Estimates, from a fitted model

# ML-estimated average atomic volume [Å^3]; ML-estimated thermal conductivity [W/(m K)]; ML-estimated maximum zone-centre phonon frequency [cm⁻¹]; ML-estimated heat of formation [eV/atom]
Ba2FePtO6, 13.66, 2.1, 630, -2.01
In3S, 24.8, 19, 196, -0.33
Ba₂Eu₃Mn₂Cu₂S₁₂ (space group I4/mmm), 21.5, 1.0, 388, -1.52
Na₆Nd₄Sb₁₂Se₂₇, 27.0, 0.61, 216, -0.81
Ca₃In₂Ge₃O₁₂, 12.41, 5.1, 816, -2.51
Fe₂Sb₂H₂CO₇, 12.63, 1.6, 2113, -1.33
SnF12C4Se2Br4, 19.68, 1.1, 1394, -1.37
Br₂F₂O₆Sn, 15.54, 1.6, 854, -0.71
Pt(SeS₄)₂, 23.8, 3.2, 450, -0.09
Ga3H9C5O, 11.27, 2.4, 2956, -0.21
Na₂MgAsO₄F (space group Pbcn), 12.39, 2.4, 965, -2.40
As₂InMn₂, 20.8, 3.2, 233, -0.30
Cs₂O₃NCl, 23.6, 0.72, 1403, -1.35
Mn3Cu, 13.26, 17, 264, -0.02
ZnGe(BO3)2, 8.83, 7.3, 1236, -2.30
C9H5FClO2, 11.18, 2.9, 3383, -0.24
LiTa₀.₉₈As₀.₀₂F₆, 13.35, 2.0, 709, -3.38
K₂.₁Cs₀.₉YP₂O₈ (space group P2₁), 15.70, 1.3, 1110, -2.94
BeC₅BrO₅, 16.35, 3.6, 2301, -0.85
Ba2ClCoO3, 18.13, 1.6, 590, -2.45
Sb₀.₆V₀.₄O₂, 12.52, 3.4, 863, -1.94
Li2PSBiO8, 12.08, 1.3, 1286, -2.02
Tl₃MoAu₃F₁₈, 15.47, 0.66, 670, -1.74
CsVTeO₅ (space group P2₁/c), 17.91, 1.2, 960, -1.97